Estimated by a model fitted to DFT

Calculations on the CoGa (110)/NbAs2 (20-1) interface with ML-r2SCAN+rVV10 yield a work of separation of 2.34 J/m2.
With ML-r2SCAN+rVV10, we obtain for I41/amd Sn(110) on Fm-3m ThGe(100) a work of separation of 1.52 J/m2.
Calculations on the IrGe4 (0001)/MnPd (110) interface with ML-r2SCAN+rVV10 yield a work of separation of 2.66 J/m2.
Calculations on P-3m1 Sb2Te(0001) on P-3m1 Sm2O2S(0001) with ML-r2SCAN+rVV10 (remark: this method failed a lab check: work of separation) yield a work of separation of 0.4 J/m2.
With ML-r2SCAN+rVV10, we obtain for the Au (100)/Nb3Sn (110) interface a work of separation of 4.12 J/m2.
With ML-r2SCAN+rVV10, we obtain for the Cu2GeTe3 (101)/Mo3Ge (111) interface a work of separation of 3.3 J/m2.
With ML-r2SCAN+rVV10, we obtain for Pnma Co2Si(101) on P-3m1 SrMg2As2(0001) (remark: this method failed a lab check: work of separation) a work of separation of 1.95 J/m2.
Calculations on C2/m Nb2Se(001) on P6/mmm YbSi2(11-21) with ML-r2SCAN+rVV10 yield a work of separation of 1.16 J/m2.
With ML-r2SCAN+rVV10, we obtain for the B6As (10-11)/cubic C (110) interface a work of separation of 3.54 J/m2.
Calculations on the Li (100)/NiAs (10-11) interface with ML-r2SCAN+rVV10 yield a work of separation of 2.22 J/m2.
Calculations on the MgAu (111)/Pd13Te3 (111) interface with ML-r2SCAN+rVV10 yield a work of separation of 3.26 J/m2.
Calculations on the KI (100)/InSe (0001) (P-6m2) interface with ML-r2SCAN+rVV10 yield a work of separation of 0.2 J/m2.